Properties predicted by machine learning for real and hypothetical materials:

At the ML-DFT (r2SCAN) level, monoclinic AgGa8 (C2/m, monoclinic) shows a shear modulus G of 14.0 GPa.

According to ML-DFT (r2SCAN), Ti4GeC3 (P63/mmc) has a shear modulus G of 154 GPa.